Estimates from a network trained on simulations (not first-principles results).

We ran ML-r²SCAN+rVV10 with HSE06 band edges on MgCu2(100) (Fd-3m) deposited on CaCd2Sb2(10-11) (P-3m1) (remark: this method failed a lab check) and found that its Schottky barrier height for electrons is 0.4 eV.
We ran ML-r²SCAN+U+rVV10 on C3H4YO5 (Pc) and found that its shear modulus is 20 GPa.
When Be2Zn2CdHgTe6 (Fdd2) is calculated with ML-r2SCAN, the hole eff. mass is 0.5 m₀.
We ran ML-r2SCAN on Hf5Ru6Al (Immm) and found that its formation enthalpy is -0.9 eV atom⁻¹.
We ran ML-r²SCAN+rVV10 on RuAl(111) (Pm-3m) deposited on ScNiBi(110) (F-43m) (remark: this method failed a lab check) and found that its W_sep is 3.5 J/m^2.
When the Si0.09375Ge0.90625/Si0.3125Ge0.6875 heterojunction grown on Ge(110) is calculated with ML-HSE06 + spin-orbit coupling (remark: this method failed a lab check), the conduction band lineup (Si0.3125Ge0.6875 measured from Si0.09375Ge0.90625) is 0.0 eV.
We ran ML-HSE06 on a P-on-B substitution in Li2SiB3 (R-3m) (remark: further charges may be stable) and found that its donor level (+/0) above Ev is 1.2 eV.
We ran ML-r²SCAN+rVV10 with HSE06 band edges on the Fe(110)–In2O3(01−12) (corundum structure) interface and found that its Schottky barrier height for electrons is -0.5 eV.